ML-r2SCAN+rVV10 predicts that Pd (001) on MoB (112) (remark: this method failed a lab check) has an ideal work of separation of 4.28 J/m2.
ML-r2SCAN+rVV10 gives CuPd (110) on HfSi (210) (remark: this method failed a lab check) an ideal work of separation of 3.65 J/m2.
ML-r2SCAN+rVV10 gives Sb (0001) on Al-terminated Nb2AlC (0001) (remark: this method failed a lab check) an ideal work of separation of 1.08 J/m2.
ML-r2SCAN+rVV10 gives Cd (0001) on Ti-terminated Ti3SiC2 (0001) (remark: this method failed a lab check) an ideal work of separation of 2.93 J/m2.